Machine-learning estimates, not calculations

1. Cmcm ScGe(001) on Fm-3m CeO2(111): ML-r2SCAN+rVV10 (remark: this method failed a lab check: work of separation) work of separation W$_{sep}$ 1.8 J/m2
2. tetragonal ThOTe(001) grown on rhombohedral RbLaSe$_{2}$(10$\bar{1}$4): ML-r2SCAN+rVV10 work of separation W$_{sep}$ 0.3 J/m2